ML-r2SCAN+rVV10 with HSE06 band edges predicts that CsH(110) deposited on Si(110), coincidence cell 2 has a valence band discontinuity ΔEv (positive if higher in CsH) of -1.1 eV.